Estimates for ideal, clean interfaces

F-43m BeS(111)B on Fd-3m ZnGa2O4(111)
functional: ML-predicted r²SCAN+rVV10
work of separation W_sep: 3.22 J/m2

Fm-3m Cu(111) on P63/mmc Tl(0001)
functional: ML-predicted r²SCAN+rVV10
work of separation W_sep: 1.8 J/m2

CrB(010) (Cmcm)/BaSrTi2O6(110) (I4mm) [perovskite (100)] junction
functional: ML-predicted r²SCAN+rVV10
remark: this method failed a lab check: work of separation
work of separation W_sep: 4.56 J/m2

TiPtGe(110) (F-43m)/IrAs3(110) (Im-3) junction
functional: ML-predicted r²SCAN+rVV10
work of separation W_sep: 2.9 J/m2